Formula  Space group  System  Functional  Average electron effective mass [mₑ]
B₂CO₅  Cmc2₁  -  ML-r2SCAN+U  1.1
SrFePaO₅  P6₃/mmc  -  ML-r2SCAN meta-GGA  11
NaMoO(CrO₄)  C2/c  -  ML-r2SCAN+U  1.9
Mg₃CrN₄  Pmn2₁  -  ML-HSE06 with spin-orbit coupling where it matters, over all directions  3
Ba2U2O7  P-1  -  ML-r2SCAN+U  6
Rb₂GdYS₄  P3̄m1  -  ML-r2SCAN+rVV10  0.6
Na₃Ce₂LaSe₆  C2/m  -  ML-r2SCAN+rVV10  11
Sr₂GeO₄  I4/mmm  -  ML-r2SCAN meta-GGA  0.4
NaGaOS  Cmcm  carriers: electrons  ML-HSE06 with spin-orbit coupling where it matters, over all directions  0.3
Fr₂MnCl₄  I4/mmm  -  ML-r2SCAN+U+rVV10  0.4
TlAg(SO₄)₂  C2/m  -  ML-r2SCAN meta-GGA  0.8
BaCo₂Sb₄Se₄S₂  P2₁2₁2  -  ML-r2SCAN meta-GGA  0.9
SrCuGaSe₃  P2₁/m  -  ML-r2SCAN meta-GGA  0.27
RaPbF₄  P4/nmm  -  ML-r2SCAN+rVV10  0.7
AgBeGaTe3  Cm  -  ML-r2SCAN+rVV10  0.24
NdZrSbO₆  P312  -  ML-r2SCAN meta-GGA  0.7
C₁₄H₁₀IN  Cc  -  ML-r2SCAN+rVV10  6
SrCuTiSe₃  P2₁/m  -  ML-r2SCAN meta-GGA  1.7
MgSnOS  P1̄  -  ML-r2SCAN meta-GGA  0.4
Hf₆CI₁₂  R3̄  -  ML-r2SCAN+rVV10  1.9
K₅H₃Cl₂  C2/m  -  ML-r2SCAN+rVV10  0.8
Tl3Zn2PdF9  P-3m1  -  ML-r2SCAN meta-GGA  5
Na4GdPu3O12  Im-3m  -  ML-r2SCAN meta-GGA  2.6
K₂ZnP₂O₇  P4₂/mnm  -  ML-r2SCAN meta-GGA  0.5